Provenance: each value below was estimated by a machine-learned model emulating the named method, and none was calculated or measured. Some random noise has been added.

The ML-estimated HSE06 value of the interstitial detachment energy (cost of moving the added interstitial far from the cluster, all species neutral) for one Fe atom in an interstitial position held at a single Sn3V defect in Ge is 2.2 eV.
For the binding energy of a defect pair in germanium with a single Ga atom replacing Ge next to Cr at an interstitial site (remark: all defects neutral), ML-estimated HSE06 yields 1.3 eV.
At the ML-estimated HSE06 level, the interstitial trapping energy for an extra Zr atom between lattice sites trapped by a monovacancy with three In substituted in its first shell in Si (remark: all defects neutral) is 1.2 eV.
For the association energy (energy released on pairing, with all species neutral) of SiGe (F-43m) containing the Ba-on-Ge substitution and Pt at a site normally held by Ge as nearest neighbours, ML-estimated HSE06 yields about 1.14 eV.
ML-estimated HSE06 | SiGe with Fe occupying one Si site sitting right next to one P atom in place of a host Ge atom | binding energy (separated minus paired, all defects neutral) | about 2.3 eV
Result for the nearest-neighbour pair of one Pt atom in an interstitial position and interstitial Ni in SiGe, ordered as zinc blende (the real alloy is random), ML-estimated HSE06 level, defect-pair binding energy (all species neutral, positive for attraction): about 0.8 eV.
The short answer is that the ML-estimated HSE06 interstitial trapping energy for a single Na interstitial held at a monovacancy with three C substituted in its first shell in Si (remark: all defects neutral) is about 4.4 eV.
